# Values estimated by a neural network for known or invented materials (not simulated directly)

amorphous Sn62Ta25Zn13 oxide was studied in ML-r2SCAN (remark: a learned potential made the glass), where its static dielectric constant ε0 equals 15.7.
glassy Zn₄₃.₃In₅.₄O₅₁.₃ was studied in ML-r2SCAN (remark: a learned potential made the glass), where its static dielectric constant ε0 equals 12.6.
Within ML-r2SCAN, amorphous Ni85Bi15 oxide (remark: a learned potential made the glass) is found to have a static dielectric constant ε0 of 15.3.
glassy Nb₁₇.₄Ge₁₀.₇Ti₂.₄O₆₉.₆ was studied in ML-r2SCAN (remark: a learned potential made the glass), where its static dielectric constant ε0 equals 14.5.
Within ML-r2SCAN, glassy BiSiCTe (atomic ratio Bi:Si:C:Te = 25:17:17:41) (remark: a learned potential made the glass) is found to have a static dielectric constant ε0 of 22.6.
glassy Ge–Al–O–N (20.2 at.% Ge, 17.2 at.% Al, 55.8 at.% O and 6.9 at.% N) was studied in ML-r2SCAN (remark: a learned potential made the glass), where its static dielectric constant ε0 equals 8.7.
amorphous Zr49Al31Ir20 oxynitride with 23% N was studied in ML-r2SCAN (remark: a learned potential made the glass), where its static dielectric constant ε0 equals 20.1.
glassy Al₁₀.₁Sn₉.₁W₇.₇In₆.₇O₆₆.₄ was studied in ML-r2SCAN (remark: a learned potential made the glass), where its static dielectric constant ε0 equals 12.4.
Within ML-r2SCAN, glassy Ga₁₃.₉Zr₁₁.₁Hf₁₀.₇O₆₄.₃ (remark: a learned potential made the glass) is found to have a static dielectric constant ε0 of 17.4.
Within ML-r2SCAN, glassy GaSeS (atomic ratio Ga:Se:S = 37:46:17) (remark: a learned potential made the glass) is found to have a static dielectric constant ε0 of 10.8.
Within ML-r2SCAN, glassy Ba₂₀Zn₁₄.₅Ti₇.₇Ga₃.₂O₅₄.₆ (remark: a learned potential made the glass) is found to have a static dielectric constant ε0 of 14.8.
amorphous As55S25Se20 was studied in ML-r2SCAN (remark: a learned potential made the glass), where its static dielectric constant ε0 equals 10.7.
Within ML-r2SCAN, glassy Zn₄₂.₁In₆.₃O₅₁.₆ (remark: a learned potential made the glass) is found to have a static dielectric constant ε0 of 12.8.
Within ML-r2SCAN, glassy K–Al–Bi–O–N (21.1 at.% K, 15.4 at.% Al, 14.9 at.% Bi, 33.5 at.% O and 15.1 at.% N) (remark: a learned potential made the glass) is found to have a static dielectric constant ε0 of 12.4.
glassy Mg₂₉.₃Si₁₀.₃Zr₃.₄O₅₆.₉ was studied in ML-r2SCAN (remark: a learned potential made the glass), where its static dielectric constant ε0 equals 9.8.
Within ML-r2SCAN, amorphous Hf89W6Se5 oxide (remark: a learned potential made the glass) is found to have a static dielectric constant ε0 of 18.0.
Within ML-r2SCAN, glassy Sn₂₆.₄Al₈.₃O₆₅.₃ (remark: a learned potential made the glass) is found to have a static dielectric constant ε0 of 13.5.
amorphous W41Ti38La21 oxide was studied in ML-r2SCAN (remark: a learned potential made the glass), where its static dielectric constant ε0 equals 17.9.
amorphous Si72Al13Y8Au7 oxide was studied in ML-r2SCAN (remark: a learned potential made the glass), where its static dielectric constant ε0 equals 5.36.
glassy In₁₃.₈Ta₁₂.₁Ge₇.₇O₆₆.₄ was studied in ML-r2SCAN (remark: a learned potential made the glass), where its static dielectric constant ε0 equals 14.8.
Within ML-r2SCAN, glassy Al–Si–B–O–N (26.9 at.% Al, 9.4 at.% Si, 4.5 at.% B, 46.2 at.% O and 13 at.% N) (remark: a learned potential made the glass) is found to have a static dielectric constant ε0 of 7.6.
glassy Zn₁₆.₇Hf₁₂.₇In₁₁.₄O₅₉.₂ was studied in ML-r2SCAN (remark: a learned potential made the glass), where its static dielectric constant ε0 equals 16.6.
Within ML-r2SCAN, glassy GeSeS (atomic ratio Ge:Se:S = 28:66:6) (remark: a learned potential made the glass) is found to have a static dielectric constant ε0 of 7.48.
Within ML-r2SCAN, glassy Si₂₀P₆.₈Zr₅.₅O₆₇.₈ (remark: a learned potential made the glass) is found to have a static dielectric constant ε0 of 5.36.
glassy Zn–O–N (54.4 at.% Zn, 27.8 at.% O and 17.8 at.% N) was studied in ML-r2SCAN (remark: a learned potential made the glass), where its static dielectric constant ε0 equals 13.9.
glassy Si–Zr–O–N (35.4 at.% Si, 2.3 at.% Zr, 36.1 at.% O and 26.2 at.% N) was studied in ML-r2SCAN (remark: a learned potential made the glass), where its static dielectric constant ε0 equals 6.47.
glassy Mg₂₂.₄Hf₁₁.₄Zr₆.₉O₅₉.₂ was studied in ML-r2SCAN (remark: a learned potential made the glass), where its static dielectric constant ε0 equals 16.1.
Within ML-r2SCAN, glassy Sn₂₃Te₁₀.₃O₆₆.₇ (remark: a learned potential made the glass) is found to have a static dielectric constant ε0 of 15.5.
glassy AsTeSe (atomic ratio As:Te:Se = 24:33:43) was studied in ML-r2SCAN (remark: a learned potential made the glass), where its static dielectric constant ε0 equals 18.3.
glassy InGeTeSe (atomic ratio In:Ge:Te:Se = 10:23:48:19) was studied in ML-r2SCAN (remark: a learned potential made the glass), where its static dielectric constant ε0 equals 22.3.
Within ML-r2SCAN, glassy Si–Al–O–N (22.5 at.% Si, 18.4 at.% Al, 32.5 at.% O and 26.6 at.% N) (remark: a learned potential made the glass) is found to have a static dielectric constant ε0 of 7.9.
glassy Ba₂₅.₈Hf₁₄.₄Y₂.₁O₅₇.₇ was studied in ML-r2SCAN (remark: a learned potential made the glass), where its static dielectric constant ε0 equals 15.8.